{"formula": "Y3Mg3PdAu2", "sg": "No. 189", "xc": "ML-r2SCAN", "predicted band gap Eg [eV]": 0.0}
{"formula": "WBAu", "sg": "No. 153", "case": "(11-21) slab", "xc": "an ML model of the study of adsorption in HSE06+D4 (starting from r²SCAN's structures)", "adsorption energy ΔE_O calculated with HSE06+D4 [eV]": -1.3}
{"formula": "GaTiAsO6", "sg": "P-31c", "xc": "ML-r²SCAN+rVV10", "effective mass of holes [m_e]": 2.8}
{"formula": "Rh4Ga21", "sg": "No. 64", "xc": "ML-r2SCAN", "ΔEf [eV atom⁻¹]": -0.3}
{"formula": "NiLaSnTaO4N2", "sg": "No. 4", "xc": "ML-HSE06", "remark": "without LO-TO splitting", "maximum zone-center phonon frequency (no LO-TO splitting) [cm^-1]": 869}
{"formula": "4H SiC(0001)B/CaMg2N2(0001) interface", "xc": "ML-r²SCAN+rVV10 with HSE06 band edges", "barrier height for holes going from SiC to CaMg2N2 [eV]": 0.3}
{"formula": "Ac6MoO12", "sg": "No. 148", "case": "Mo self-interstitial, growth conditions giving the lowest defect formation energy", "xc": "ML-r²SCAN with HSE06 band edges", "remark": "further charges may be stable", "defect formation enthalpy with the Fermi energy at midgap [eV]": -0.9}
{"formula": "junction between GaAs1−xSbx (x = 0.5) and InxAl1−xSb (x = 0.125) on a (001) InP substrate", "xc": "ML-HSE06 with spin–orbit coupling", "remark": "this method failed a lab check", "barrier height for electrons going from GaAs0.5Sb0.5 to In0.125Al0.875Sb [eV]": 0.3}
{"formula": "TlCaOBr", "sg": "No. 160", "xc": "ML-HSE06", "predicted band gap Eg [eV]": 3.5}
{"formula": "Y6Ta5C11", "sg": "No. 10", "xc": "ML-r2SCAN", "B0 [GPa]": 193}
{"formula": "Na2BiGe2TaO3F12", "sg": "Cc", "xc": "ML-r²SCANh", "ε∞": 2.4}
{"formula": "MnPd9Cu2", "sg": "No. 123", "xc": "ML-r²SCAN+rVV10", "shear modulus [GPa]": 57}
{"formula": "WCl4", "sg": "P-1", "xc": "ML-r²SCAN+U+rVV10", "remark": "without LO-TO splitting", "maximum zone-center phonon frequency (no LO-TO splitting) [cm^-1]": 369}
{"formula": "CaB2O4", "sg": "No. 14", "case": "Li on the Ca site", "xc": "ML-DD-RSH-CAM", "remark": "further charges may be stable", "acceptor ionization energy (-1/0) [eV]": 2.4}
{"formula": "CrRu4Ga3", "sg": "I4/mmm", "case": "(105) surface", "xc": "ML-PBEsol", "surface energy σ [J/m2]": 2.4}
{"formula": "LaSiScOxNy glass (La:Si:Sc = 50:36:14, O:N = 80:20)", "xc": "an ML model of a learned potential", "mass density (ρ) [g/cm³]": 4.9}
{"formula": "SiScOxNy glass (Si:Sc = 59:41, O:N = 66:34)", "xc": "ML-r2SCAN", "remark": "a learned potential made the glass", "formation energy E_f [eV atom⁻¹]": -2.5}
{"formula": "Rb2CdP2Se6", "sg": "No. 2", "xc": "ML-r²SCAN+rVV10", "effective mass of holes [m_e]": 1.8}
{"formula": "AcBr3", "sg": "No. 11", "case": "(10-3) slab", "xc": "ML-r²SCAN+rVV10", "E_vac − E_VBM [eV]": 7.3}
{"formula": "Na(110)/OsAs2(101) interface", "xc": "ML-r²SCAN+rVV10 with HSE06 band edges", "remark": "this method failed a lab check", "electron barrier height [eV]": 0.8}
{"formula": "NiSi2(110)/RuTe2(111) junction", "xc": "ML-r²SCAN+rVV10", "remark": "this method failed a lab check", "interface separation energy [J/m2]": 1.7}
{"formula": "K7NaYb8O16", "sg": "R-3m", "xc": "ML-r2SCAN", "predicted band gap Eg [eV]": 0.4}
{"formula": "ordered Rb0.25Na0.75SrSb0.75As0.25", "sg": "No. 7", "xc": "ML-r2SCAN", "predicted band gap Eg [eV]": 1.5}
{"formula": "Ge6Sb5Pt10Pb3", "sg": "No. 140", "xc": "ML-r2SCAN", "B0 [GPa]": 112}
{"formula": "CoAl(110) on CuAlO2(01−12)", "xc": "ML-r²SCAN+rVV10", "remark": "this method failed a lab check", "work of interfacial separation per unit area [J/m2]": 1.4}
{"formula": "CsRbCuSb", "sg": "No. 11", "xc": "ML-HSE06", "predicted band gap Eg [eV]": 1.6}
{"formula": "TlMg2O2(VO4)", "sg": "No. 62", "xc": "ML-r2SCAN", "effective mass of holes [m_e]": 4}
{"formula": "Ga0.91Sr0.09O1.455 glass", "xc": "an ML model of a learned potential", "mass density (ρ) [g/cm³]": 4.2}
{"formula": "Na2SnSe3", "sg": "C2/m", "xc": "ML-r²SCAN+rVV10", "ΔEf [eV atom⁻¹]": -1.0}
{"formula": "ZrH on 6H-SiC(000-1)", "xc": "ML-r2SCAN", "interfacial energy [J/m2]": 1.0}
{"formula": "NaIrO2", "sg": "R-3m", "xc": "ML-r2SCAN", "static k value": 9}
{"formula": "Ca3AgAl8", "sg": "No. 160", "xc": "ML-r2SCAN", "ΔEf [eV atom⁻¹]": -0.3}